Surrogate-model predictions

Ru4Si3(001) [Pnma]/ZrGe(110) [Pnma] junction | surrogate r²SCAN+rVV10 | work of separation 3.4 J/m²
RuGa2(010) [Fddd]/InP(111)A [F-43m] junction | surrogate r²SCAN+rVV10 | work of separation 1.98 J/m²
RuAl(100) [Pm-3m]/Pd7Se2(10-1) [P2_1/c] junction | surrogate r²SCAN+rVV10 | work of separation 3.93 J/m²
P4/mmm TiAlN2(001) [rock salt (100)] on Fm-3m KF(100) | surrogate r²SCAN+rVV10 (remark: this method failed a lab check: work of separation) | work of separation 0.62 J/m²
TiB2(10-11) [P6/mmm]/InGaO3(0001) [P6_3/mmc] junction | surrogate r²SCAN+rVV10 (remark: this method failed a lab check: work of separation) | work of separation 2.06 J/m²
Ag(110) [Fm-3m]/ScNbO4(010) [P2/c] junction | surrogate r²SCAN+rVV10 (remark: this method failed a lab check: work of separation) | work of separation 0.69 J/m²
Cr(100) [Im-3m]/Ba2BiSbO6(10-14) [R-3] junction | surrogate r²SCAN+rVV10 (remark: this method failed a lab check: work of separation) | work of separation 2.23 J/m²
P63/mmc V2GaC(10-10) on R-3m RbDyS2(10-14) | surrogate r²SCAN+rVV10 (remark: this method failed a lab check: work of separation) | work of separation 0.89 J/m²
PdTe2(0001) [P-3m1]/RbLuS2(0001) [R-3m] junction | surrogate r²SCAN+rVV10 (remark: this method failed a lab check: work of separation) | work of separation 0.33 J/m²
HgIn(01-12) [R-3m]/HoTl(110) [Pm-3m] junction | surrogate r²SCAN+rVV10 | work of separation 1.59 J/m²
FePt(001) [P4/mmm]/Ba2ZrS4(101) [I4/mmm] junction | surrogate r²SCAN+rVV10 (remark: this method failed a lab check: work of separation) | work of separation 1.1 J/m²
Sr2PdO3(001) [Immm]/AgCuS(100) [Cmcm] junction | surrogate r²SCAN+rVV10 | work of separation 0.51 J/m²
Co(10-10) [P6_3/mmc]/HoNiSb(110) [F-43m] junction | surrogate r²SCAN+rVV10 (remark: this method failed a lab check: work of separation) | work of separation 2.7 J/m²
BaO(100) [Fm-3m]/AlSb(110) [F-43m] junction | surrogate r²SCAN+rVV10 | work of separation 0.46 J/m²
VH2(110) [Fm-3m]/YSi2(10-11) [P6/mmm] junction | surrogate r²SCAN+rVV10 | work of separation 1.89 J/m²
ZrSiS(001) [P4/nmm]/HfO2(10-1) [P2_1/c] junction | surrogate r²SCAN+rVV10 (remark: this method failed a lab check: work of separation) | work of separation 0.74 J/m²
FeSn(10-10) [P6/mmm]/Cu2O(111) [Pn-3m] junction | surrogate r²SCAN+rVV10 (remark: this method failed a lab check: work of separation) | work of separation 1.72 J/m²
ScNi2(100) [Fd-3m]/CaZn2P2(0001) [P-3m1] junction | surrogate r²SCAN+rVV10 (remark: this method failed a lab check: work of separation) | work of separation 2.76 J/m²
LaPt2(110) [Fd-3m]/Ir(110) [Fm-3m] junction | surrogate r²SCAN+rVV10 | work of separation 4.61 J/m²
Ti5Si4(100) [P4_12_12]/CaSO4(001) [Cmcm] junction | surrogate r²SCAN+rVV10 (remark: this method failed a lab check: work of separation) | work of separation 0.84 J/m²
F-43m GaAs(110) on Pnma NaMgF3(010) | surrogate r²SCAN+rVV10 | work of separation 0.32 J/m²
Au(111) [Fm-3m]/Zn2SiO4(11-20) [R-3] junction | surrogate r²SCAN+rVV10 (remark: this method failed a lab check: work of separation) | work of separation 0.89 J/m²
V2C(010) [Pbcn]/SnSe(100) [Pnma] junction | surrogate r²SCAN+rVV10 (remark: this method failed a lab check: work of separation) | work of separation 2.01 J/m²
YZn(110) [Pm-3m]/PdTe(0001) [P6_3/mmc] junction | surrogate r²SCAN+rVV10 | work of separation 2.87 J/m²